Surrogate-model predictions

ML-predicted r2SCAN+rVV10 predicts that Im-3m Li(110) on Pnnm CaBr2(110) (remark: this method failed a lab check: work of separation) has an ideal work of separation of 0.42 J/m2. ML-predicted r2SCAN+rVV10 predicts that orthorhombic NbB (010) deposited on tetragonal ZnP$_2$ (001) (remark: this method failed a lab check: work of separation) has an ideal work of separation of 2.53 J/m2. ML-predicted r2SCAN+rVV10 gives orthorhombic Cu$_2$GeTe$_3$ (101) deposited on tetragonal Ba$_4$Sb$_2$O (001) (remark: this method failed a lab check: work of separation) an ideal work of separation of 0.89 J/m2. ML-predicted r2SCAN+rVV10 predicts that P-3m1 La2O2S(01-11) on P63/mmc BaAgP(10-10) has an ideal work of separation of 0.55 J/m2. ML-predicted r2SCAN+rVV10 predicts that Pt (111) in contact with LiCl (001) (remark: this method failed a lab check: a work of adhesion's change between two substrates) has an ideal work of separation of 0.57 J/m2. ML-predicted r2SCAN+rVV10 predicts that a film of fcc Co(100) on rhombohedral BaSnF₆(112̄0) (remark: this method failed a lab check: work of separation) has an ideal work of separation of 0.33 J/m2. ML-predicted r2SCAN+rVV10 predicts that cubic HoTl (110) deposited on hexagonal MgTe (11$\bar{2}$0) (remark: this method failed a lab check: work of separation) has an ideal work of separation of 0.85 J/m2. ML-predicted r2SCAN+rVV10 gives tetragonal Ti$_3$Ge (110) deposited on hexagonal WC (11$\bar{2}$0) an ideal work of separation of 4.45 J/m2. ML-predicted r2SCAN+rVV10 predicts that cubic SiC$_2$N$_4$ (100) deposited on rock-salt NaI (100) has an ideal work of separation of 0.35 J/m2. ML-predicted r2SCAN+rVV10 gives hexagonal MgB$_2$ (0001) deposited on hexagonal Cd (0001) an ideal work of separation of 1.78 J/m2. ML-predicted r2SCAN+rVV10 predicts that Fm-3m ScSe(100) on Fdd2 Sr3As4(010) (remark: this method failed a lab check: work of separation) has an ideal work of separation of 0.57 J/m2. ML-predicted r2SCAN+rVV10 predicts that CuAu(101) on V-ended V3Si(111) (A15 structure) (remark: this method has passed no lab check, and failed one on pairs that react) has an ideal work of separation of 3.49 J/m2. ML-predicted r2SCAN+rVV10 predicts that orthorhombic perovskite NaMgF$_3$ (010) deposited on tetragonal WO$_3$ (001) has an ideal work of separation of 0.4 J/m2. ML-predicted r2SCAN+rVV10 predicts that Ru (0001) in contact with β-gallia-type Al$_2$O$_3$ (100) (remark: this method failed a lab check: a work of adhesion's change between two substrates) has an ideal work of separation of 0.8 J/m2. ML-predicted r2SCAN+rVV10 gives delafossite PtCoO$_2$ (01$\bar{1}$2) deposited on body-centered tetragonal In (101) an ideal work of separation of 1.68 J/m2. ML-predicted r2SCAN+rVV10 predicts that cubic CoAl (110) deposited on rhombohedral TlBiTe$_2$ (0001) (remark: this method failed a lab check: work of separation) has an ideal work of separation of 0.79 J/m2. ML-predicted r2SCAN+rVV10 gives rhombohedral LiPb (10$\bar{1}$1) deposited on cubic Li$_3$Sb (100) (remark: this method failed a lab check: work of separation) an ideal work of separation of 0.93 J/m2. ML-predicted r2SCAN+rVV10 predicts that cubic TmMg (110) deposited on zinc-blende AlSb (110) (remark: this method failed a lab check: work of separation) has an ideal work of separation of 1.82 J/m2. ML-predicted r2SCAN+rVV10 gives trigonal Ho$_2$O$_2$Se (0001) deposited on tetragonal GeO$_2$ (101) an ideal work of separation of 1.52 J/m2. ML-predicted r2SCAN+rVV10 predicts that tetragonal FeGa$_3$ (001) deposited on cubic BP (100) has an ideal work of separation of 2.81 J/m2. ML-predicted r2SCAN+rVV10 gives cubic Co$_2$MnSi (211) deposited on hexagonal AuSn (0001) an ideal work of separation of 2.69 J/m2. ML-predicted r2SCAN+rVV10 gives fluorite-type NiSi$_2$ (110) deposited on hexagonal ZnO (11$\bar{2}$0) (remark: this method failed a lab check: work of separation) an ideal work of separation of 1.37 J/m2. ML-predicted r2SCAN+rVV10 predicts that P-4m2 AlInAs2(100) [zincblende (110)] on Ima2 Ba2In2O5(100) has an ideal work of separation of 2.64 J/m2. ML-predicted r2SCAN+rVV10 gives Pnma SrH2(100) on C2/c SrGeO3(11-1) an ideal work of separation of 0.82 J/m2. ML-predicted r2SCAN+rVV10 predicts that cubic ZrRh$_3$ (110) deposited on rhombohedral MoS$_2$ (0001) (remark: this method failed a lab check: work of separation) has an ideal work of separation of 1.87 J/m2. ML-predicted r2SCAN+rVV10 gives B2 HoMg (110) deposited on hexagonal WC (11$\bar{2}$0) an ideal work of separation of 3.37 J/m2. ML-predicted r2SCAN+rVV10 predicts that hexagonal TiB$_2$ (0001) deposited on tetragonal MgSiAs$_2$ (100) (remark: this method failed a lab check: work of separation) has an ideal work of separation of 3.72 J/m2. ML-predicted r2SCAN+rVV10 predicts that I4/mcm Ta2B(211) on I41/amd Mo2N(101) has an ideal work of separation of 5.35 J/m2. ML-predicted r2SCAN+rVV10 gives pyrite-type PtAs$_2$ (100) deposited on tetragonal AgIn$_5$Se$_8$ (001) an ideal work of separation of 0.61 J/m2. ML-predicted r2SCAN+rVV10 gives P63/mmc AuSn(10-11) on Pm-3m Ca3PN(100) (remark: this method failed a lab check: work of separation) an ideal work of separation of 1.48 J/m2. ML-predicted r2SCAN+rVV10 predicts that bcc Cr (110) deposited on tetragonal BaSe$_3$ (100) (remark: this method failed a lab check: work of separation) has an ideal work of separation of 2.95 J/m2. ML-predicted r2SCAN+rVV10 predicts that cubic Mo$_3$Ge (110) deposited on hexagonal CdS (11$\bar{2}$0) (remark: this method failed a lab check: work of separation) has an ideal work of separation of 2.28 J/m2.